Estimates for ideal, clean interfaces

Formula  Functional  Remark  Work of separation [J/m²]
NbAu2(11-20) [P6/mmm]/BaCl2(001) [Pnma]  surrogate r2SCAN+rVV10  this method failed a lab check: work of separation  0.83
Pbam Ru5Si3(010) on I41/a SrMoO4(001)  surrogate r2SCAN+rVV10  this method failed a lab check: work of separation  1
Au(111) [Fm-3m]/BiVO4(110) [C2/c]  surrogate r2SCAN+rVV10  this method failed a lab check: work of separation  0.59
SrHg(110) [Pm-3m]/Ga2O3(01-12) [R-3c]  surrogate r2SCAN+rVV10  this method failed a lab check: work of separation  1.67
ErSb(100) [Fm-3m]/CuAlTe2(001) [I-42d]  surrogate r2SCAN+rVV10  this method failed a lab check: work of separation  0.71
PtSb(10-11) [P6_3/mmc]/Pt(110) [Fm-3m]  surrogate r2SCAN+rVV10  -  3.32
LiPd(0001) [P-6m2]/Ta3Al2C(100) [P4_132]  surrogate r2SCAN+rVV10  -  3.57
Mo2B(001) [I4/mcm]/YSi2(001) [I4_1/amd]  surrogate r2SCAN+rVV10  -  5.31
NbC(100) [Fm-3m]/Ba4Sb2O(001) [I4/mmm]  surrogate r2SCAN+rVV10  this method failed a lab check: work of separation  0.74
Sb(0001) on a N-terminated Ti3AlN(111) substrate  surrogate r2SCAN+rVV10  this method has passed no lab check, and failed one on pairs that react  0.81
TaNi3(010) [Pmmn]/Mn5Ge3(10-10) [P6_3/mcm]  surrogate r2SCAN+rVV10  -  3.83
Pm-3n Mo3Si(100) on Pnnm FeP2(010)  surrogate r2SCAN+rVV10  this method failed a lab check: work of separation  3.61
ZrIr3(110) [Pm-3m]/CuS2(110) [Pa-3]  surrogate r2SCAN+rVV10  -  3.85
Sb(0001) on a TiO2-terminated SrTiO3(001) substrate  surrogate r2SCAN+rVV10  this method failed a lab check: a work of adhesion's change between two substrates  0.36
InP(110) [F-43m]/MgTe2O5(110) [Pbcn]  surrogate r2SCAN+rVV10  -  0.58
HoRh(111) [Pm-3m]/MnGa(001) [P4/mmm]  surrogate r2SCAN+rVV10  -  3.51